Surrogate-model predictions

According to ML-HSE06, Zr on the Ga site beside Mo replacing a Ga atom in β-Ga2O3 has a neutral-state association energy of 0.08 eV.
At the ML-estimated HSE06 level, a complex of Ta at a Hf site and a Ti_Hf substitution in monoclinic HfO2 (P21/c) shows a pair binding energy at total charge -2 of 0.01 eV.